Values estimated by a neural network for materials that may not exist (not first-principles results).

| Formula | Method | Remark | Predicted Tauc gap [eV] |
|---|---|---|---|
| Nb2O5-HfO2-Ga2O3 glass (molar ratio 35.9:43.8:20.3) | ML-r2SCAN with HSE06's shift | a learned potential made the glass; this method failed a lab check | 4.34 |